According to ML-r2SCAN+rVV10, a cubic MgSe2(100)/orthorhombic Sb2S3(100) stack has a minimum interfacial distance of 2.74 Å. According to ML-r2SCAN+rVV10, a tetragonal CuAl2(101)/cubic MgS(100) stack has a minimum interfacial distance of 2.42 Å. According to ML-r2SCAN+rVV10, a hexagonal C(0001)/rock-salt PaN(111) stack has a minimum interfacial distance of 2.66 Å. According to ML-r2SCAN+rVV10, a tetragonal BaHI(001)/orthorhombic SrZnO2(100) stack, coincidence cell 2 has a minimum interfacial distance of 2.73 Å. At the ML-r2SCAN+rVV10 level, a zircon-type NbBO4(110)/monoclinic SrBi2O4(100) stack shows a minimum interfacial distance of 2.07 Å. According to ML-r2SCAN+rVV10, a tetragonal Hf3Ge(100)/rock-salt LiF(100) stack has a minimum interfacial distance of 2.27 Å. According to ML-r2SCAN+rVV10, a L12 VRh3(100)/hexagonal MoS2(0001) stack has a minimum interfacial distance of 2.28 Å. At the ML-r2SCAN+rVV10 level, a β-WP2(010)/double perovskite Ca3WO6(001) stack shows a minimum interfacial distance of 1.57 Å. According to ML-r2SCAN+rVV10, an orthorhombic SrSn(001)/hexagonal ZnO(10-10) stack has a minimum interfacial distance of 2.32 Å. At the ML-r2SCAN+rVV10 level, a hexagonal NbB2(11-20)/ferroelectric orthorhombic HfO2(110) stack shows a minimum interfacial distance of 1.84 Å. According to ML-r2SCAN+rVV10, an α-W(110)/orthorhombic Al2TiO5(010) stack has a minimum interfacial distance of 2.06 Å. According to ML-r2SCAN+rVV10, a hexagonal VP(10-10)/rhombohedral SrZrN2(10-14) stack has a minimum interfacial distance of 2.17 Å. According to ML-r2SCAN+rVV10, R-3m NaTlO2(10-11) on P63/m Si3N4(0001) has a minimum interfacial distance of 1.67 Å. At the ML-r2SCAN+rVV10 level, an orthorhombic NaAlF4(010)/tetragonal CuAlS2(110) stack shows a minimum interfacial distance of 2.18 Å. At the ML-r2SCAN+rVV10 level, Fm-3m Au(111) on Fm-3m YH2(111) shows a minimum interfacial distance of 2.39 Å. At the ML-r2SCAN+rVV10 level, a B27-TiB(001)/WC-type MoP(10-11) stack shows a minimum interfacial distance of 2.09 Å.